crystal, space group, case, functional, remark, result
orthorhombic Au1 In1 Sr1, Pnma, "pair of Au_In and In_Au antisite defects, charge: 0", ML-r²SCAN, -, energy to exchange two nearby atoms 0.59 eV
SrWO4, P2/c, (010) surface, ML-r²SCAN+rVV10, -, ionization energy 7.41 eV
ZnO(0001)B [P6₃mc]/TaVO₅(101) [Pnma] heterojunction, -, -, ML-r²SCAN+rVV10 with HSE06 band edges, -, valence offset (film less substrate) 1.27 eV
monolayer GaTe on Sb(0001), -, -, ML-r²SCAN+rVV10 with HSE06 band edges, this method failed a lab check, electron barrier 0.53 eV
orthorhombic Fe3 O8 V2, Cmce, (110) surface, an ML model of the study of adsorption in HSE06 (starting from r²SCAN's structures), -, adsorption energy of H by HSE06 -0.25 eV
monoclinic Bi1 C2 Li1 O6, P2₁, -, ML-rev-vdW-DF2, -, predicted band gap 3.86 eV
tetragonal Bi4 C2 S1 Se1, I4̄, Cl-for-Se substitution, ML-DD-RSH-CAM, further charges may be stable, transition level above valence band (+1/0) 0.59 eV
Mg4RhZn3, P4/mmm, (100) surface, ML-DFT-LDA, -, surface energy 1.18 J/m2
monolayer Sb2Te3 on IrTe2, -, -, ML-r²SCAN+rVV10, -, unrelaxed work of separation 0.34 J/m²
ZrSiO₄(100) [I4₁/amd]/MoS₂(0001) [P6₃/mmc], -, -, ML-r²SCAN+rVV10, this method failed a lab check, work of separation 0.34 J/m²
RaCrTeO6, Pbcn, -, ML-r²SCAN, without LO-TO splitting, top optical phonon 799 cm-1
PdSn on GaN(000-1), -, -, ML-r²SCAN, -, interface energy 1.69 J/m²
orthorhombic Al4 Ca2 Rh1 Si4, Immm, "neutral missing Al atom, Al-rich chemical potentials", ML-r²SCAN, -, defect formation energy 1.18 eV
GaAsSb (Sb content 75%)/Al₀.₅Ga₀.₅As₀.₂₅Sb₀.₇₅ interface on InP(001), -, -, ML-HSE06 with spin–orbit coupling, this method failed a lab check, hole barrier from the first layer into the second 0.21 eV
triclinic B3 C2 Mg1 N1, P1̄, -, ML-r²SCAN, -, static permittivity 11.3
Li2GaSi3, Imm2, -, ML-r²SCAN, -, shear modulus 37.8 GPa